HgZnBaF6 [P312]
functional: ML-r2SCAN+U shifted to the HSE06 gap
onset of direct absorption at 1 per μm: 5.76 eV

CuRbTe3 [P63/mmc]
functional: ML-r2SCAN+rVV10 shifted to the HSE06 gap
onset of direct absorption at 1 per μm: 0.91 eV

C6H7IN2Ir [P-1]
functional: ML-r2SCAN+rVV10 shifted to the HSE06 gap
onset of direct absorption at 1 per μm: 2.75 eV

Na2MgSnSi4O12 [P2/c]
functional: ML-r2SCAN shifted to the HSE06 gap
onset of direct absorption at 1 per μm: 6.51 eV

FeV2O10P2 [P21/c]
functional: ML-r2SCAN+U shifted to the HSE06 gap
onset of direct absorption at 1 per μm: 2.46 eV

Zr3HfK8I15Cl5O2 [P-1]
functional: ML-r2SCAN+rVV10 shifted to the HSE06 gap
onset of direct absorption at 1 per μm: 3.12 eV

Rh3AgNa3K6F24 [Pna21]
functional: ML-r2SCAN shifted to the HSE06 gap
onset of direct absorption at 1 per μm: 1.50 eV

Co3GaNi2O8 [R-3m]
functional: ML-r2SCAN+U shifted to the HSE06 gap
onset of direct absorption at 1 per μm: 3.82 eV

Ca2Na5Se2S2Br [P-1]
functional: ML-r2SCAN shifted to the HSE06 gap
onset of direct absorption at 1 per μm: 3.86 eV

Ag2Tl3Li2NaFr4Cl18 [C2]
functional: ML-r2SCAN+rVV10 shifted to the HSE06 gap
onset of direct absorption at 1 per μm: 2.16 eV

PbNa6F8 [R-3]
functional: ML-r2SCAN shifted to the HSE06 gap
onset of direct absorption at 1 per μm: 6.32 eV

Ni2CdTeO6 [R3]
functional: ML-r2SCAN+U shifted to the HSE06 gap
onset of direct absorption at 1 per μm: 3.57 eV

RuAcHoH6 [P3m1]
functional: ML-r2SCAN shifted to the HSE06 gap
onset of direct absorption at 1 per μm: 2.36 eV

Mn2CoF6 [P21/c]
functional: ML-r2SCAN+U shifted to the HSE06 gap
onset of direct absorption at 1 per μm: 5.39 eV

La2(MoO4)3 [R-3c]
functional: ML-r2SCAN shifted to the HSE06 gap
onset of direct absorption at 1 per μm: 5.54 eV

Hf2Mg2CaO7 [I4/mmm]
functional: ML-r2SCAN shifted to the HSE06 gap
onset of direct absorption at 1 per μm: 5.93 eV

C11H10Cl2O4 [P-1]
functional: ML-r2SCAN+rVV10 shifted to the HSE06 gap
onset of direct absorption at 1 per μm: 3.82 eV

Ba3Si3AgSbO12 [C2/c]
functional: ML-r2SCAN shifted to the HSE06 gap
onset of direct absorption at 1 per μm: 4.96 eV

Rh4TiSc2Sb4 [I-42m]
functional: ML-r2SCAN shifted to the HSE06 gap
onset of direct absorption at 1 per μm: 1.65 eV

C6H15N3O7 [C2/c]
functional: ML-r2SCAN+rVV10 shifted to the HSE06 gap
onset of direct absorption at 1 per μm: 6.16 eV

AgY2KS4 [Cmcm]
functional: ML-r2SCAN+rVV10 shifted to the HSE06 gap
onset of direct absorption at 1 per μm: 2.85 eV

Cu2GeTe3 [Cmc21]
functional: ML-r2SCAN shifted to the HSE06 gap
onset of direct absorption at 1 per μm: 0.61 eV

Tl2SiS3 [P-1]
functional: ML-r2SCAN+rVV10 shifted to the HSE06 gap
onset of direct absorption at 1 per μm: 2.92 eV

CsBe2ScF8 [R-3]
functional: ML-r2SCAN+rVV10 shifted to the HSE06 gap
onset of direct absorption at 1 per μm: 8.88 eV

LuRbP2O7 [P21/c]
functional: ML-r2SCAN shifted to the HSE06 gap
onset of direct absorption at 1 per μm: 7.90 eV

SnCd2As4 [Pnma]
functional: ML-r2SCAN+rVV10 shifted to the HSE06 gap
onset of direct absorption at 1 per μm: 1.04 eV

Sr2IBrF2 [P4mm]
functional: ML-r2SCAN shifted to the HSE06 gap + SOC
onset of direct absorption at 1 per μm: 5.63 eV

C10H21ClO3 [P21]
functional: ML-r2SCAN+rVV10 shifted to the HSE06 gap
onset of direct absorption at 1 per μm: 7.36 eV

CsSeO2Br [P21/m]
functional: ML-r2SCAN shifted to the HSE06 gap
onset of direct absorption at 1 per μm: 2.96 eV

Li3CeZnBr2ClF6 [Pc]
functional: ML-r2SCAN shifted to the HSE06 gap
onset of direct absorption at 1 per μm: 2.19 eV

GaAlU2Ra4Te10 [I-43m]
functional: ML-r2SCAN+rVV10 shifted to the HSE06 gap
onset of direct absorption at 1 per μm: 1.27 eV

SrNaAgBr4 [P21/m]
functional: ML-r2SCAN+rVV10 shifted to the HSE06 gap
onset of direct absorption at 1 per μm: 4.35 eV